{"formula": "Gd3Si5/AlN(10-10) interface", "xc": "ML-r2SCAN with HSE06 band edges", "remark": "this method failed a lab check; 4f levels left out", "Schottky barrier height for electrons [eV]": 2.40}
{"formula": "Ta5Sb4 on AlN(000-1)", "xc": "ML-r2SCAN with HSE06 band edges", "remark": "this method failed a lab check", "Schottky barrier height for electrons [eV]": 2.61}
{"formula": "Nb3Pt/AlN(000-1) interface", "xc": "ML-r2SCAN with HSE06 band edges", "remark": "this method failed a lab check", "Schottky barrier height for electrons [eV]": 2.05}
{"formula": "YRh/ZnO(0001) interface", "xc": "ML-r2SCAN with HSE06 band edges", "remark": "this method failed a lab check", "Schottky barrier height for electrons [eV]": -0.59}
{"formula": "MgRh/In2AsP(001) interface", "xc": "ML-r2SCAN with HSE06 band edges", "remark": "this method failed a lab check", "Schottky barrier height for electrons [eV]": -0.08}
{"formula": "VFe/Ga2AsSb(001) interface", "xc": "ML-r2SCAN with HSE06 band edges", "remark": "this method failed a lab check", "Schottky barrier height for electrons [eV]": 0.11}
{"formula": "Co3B/F-terminated diamond(110) interface", "xc": "ML-r2SCAN with HSE06 band edges", "remark": "this method failed a lab check", "Schottky barrier height for electrons [eV]": 0.98}
{"formula": "Y2C on AlGaSb2(001)", "xc": "ML-r2SCAN with HSE06 band edges", "remark": "this method failed a lab check", "Schottky barrier height for electrons [eV]": 0.13}
{"formula": "NbCr2/GaAs(110) interface", "xc": "ML-r2SCAN with HSE06 band edges", "remark": "this method failed a lab check", "Schottky barrier height for electrons [eV]": 0.50}
{"formula": "Ni3Sb/AlGaN2(10-10) interface", "xc": "ML-r2SCAN with HSE06 band edges", "remark": "this method failed a lab check", "Schottky barrier height for electrons [eV]": 2.05}
{"formula": "Zr5Si3 on 4H-SiC(0001)", "xc": "ML-r2SCAN with HSE06 band edges", "remark": "this method failed a lab check", "Schottky barrier height for electrons [eV]": 0.98}
{"formula": "Lu/O-terminated diamond(001) interface", "xc": "ML-r2SCAN with HSE06 band edges", "remark": "this method failed a lab check", "Schottky barrier height for electrons [eV]": 3.71}
{"formula": "Ta5B6/GaN(000-1) interface", "xc": "ML-r2SCAN with HSE06 band edges", "remark": "this method failed a lab check", "Schottky barrier height for electrons [eV]": 0.57}
{"formula": "LaCu2/AlGaN2(0001) interface", "xc": "ML-r2SCAN with HSE06 band edges", "remark": "this method failed a lab check", "Schottky barrier height for electrons [eV]": 1.07}
{"formula": "V3Si on SiGe(001)", "xc": "ML-r2SCAN with HSE06 band edges", "remark": "this method failed a lab check", "Schottky barrier height for electrons [eV]": 0.63}
{"formula": "Sc5Si3 on Si(110), with segregated Au", "xc": "ML-r2SCAN with HSE06 band edges", "remark": "this method failed a lab check", "Schottky barrier height for electrons [eV]": 0.29}